Estimates for ideal, clean interfaces

Within ML-predicted r²SCAN+rVV10, P213 PdGa (100) on an I4/mmm Ca4P2O (001) substrate (remark: this method failed a lab check: work of separation) is found to have a work of separation of 1.24 J m⁻². P63/mcm Zr5Al3C (0001) on a Fm-3m GeTe (111) substrate was studied in ML-predicted r²SCAN+rVV10 (remark: this method failed a lab check: work of separation), where its work of separation equals 2.49 J m⁻². Fm-3m LaH2 (111) on a P213 RuSi (100) substrate was studied in ML-predicted r²SCAN+rVV10 (remark: this method failed a lab check: work of separation), where its work of separation equals 2.78 J m⁻². Within ML-predicted r²SCAN+rVV10, Pmmn TaNi3 (001) on an Im-3m Li (110) substrate is found to have a work of separation of 2.38 J m⁻². P42/ncm AuI (001) on a Pnma ThSe2 (100) substrate was studied in ML-predicted r²SCAN+rVV10, where its work of separation equals 0.18 J m⁻². Within ML-predicted r²SCAN+rVV10, Fm-3m Al(110) on Pm-3m HfIr3(111) is found to have a work of separation of 4.4 J m⁻². Within ML-predicted r²SCAN+rVV10, the Cu (001)/OsB2 (210) interface (remark: this method has passed no lab check, and failed one on pairs that react) is found to have a work of separation of 3.18 J m⁻². Sb(0001) on TaN-ended Ta2N(11−21) (ε-Fe2N structure) was studied in ML-predicted r²SCAN+rVV10 (remark: this method has passed no lab check, and failed one on pairs that react), where its work of separation equals 1.77 J m⁻². Within ML-predicted r²SCAN+rVV10, Pm-3m Pd3Sn (111) on a P-3m1 BaMg2P2 (0001) substrate (remark: this method failed a lab check: work of separation) is found to have a work of separation of 1.46 J m⁻². Within ML-predicted r²SCAN+rVV10, Pm-3m NbO (100) on a Fd-3m YRh2 (100) substrate is found to have a work of separation of 3.53 J m⁻². Fd-3m LiGa (100) on a P63/mmc K3Bi (0001) substrate was studied in ML-predicted r²SCAN+rVV10 (remark: this method failed a lab check: work of separation), where its work of separation equals 0.63 J m⁻². Within ML-predicted r²SCAN+rVV10, C2/c Cu6Sn5 (110) on a Pm-3m FeRh (100) substrate is found to have a work of separation of 3.22 J m⁻².